Machine-learning estimates, not calculations

When In on Hf's site next to interstitial F in polar orthorhombic HfO2 is calculated with surrogate HSE06, the reaction energy gain for In_Hf(-1) + F_i(+1) → In_Hf–F_i(0) is 0.94 eV.